Values estimated by a neural network for real and hypothetical materials (not first-principles results).

Compound	Symmetry	Functional	Effective mass of electrons [m_0]
Mg2As2O7	Imma, orthorhombic	ML-DFT-r2SCAN	0.36
Bi3LaS8	Cm, monoclinic	ML-HSE06 + SOC	0.49
Tm2BeS4	Fd-3m	ML-DFT-r2SCAN	0.33
WNiPb2O6	Fm-3m, cubic	ML-r2SCAN+U+rVV10	1.72
Sn2(SO4)Cl2·H2O	P2_1/c, monoclinic	ML-r2SCAN+rVV10	1.36
Cd2CsBr2Cl	Cmcm, orthorhombic	ML-r2SCAN+rVV10	0.46
RbY(HPO4)2	P21/c	ML-DFT-r2SCAN	0.53
Pb2Co3Ga3Cr12S26	P-1, triclinic	ML-DFT-r2SCAN	4.7
LaAsSe3	Pnma	ML-DFT-r2SCAN	0.39
Ce2O3	Ia-3, cubic	ML-r2SCAN+U	0.92
Zr3Ni3Sb4	I-43d	ML-r2SCAN+rVV10	0.48
Nd3NbV3FeO8F16	P21	ML-r2SCAN+U	39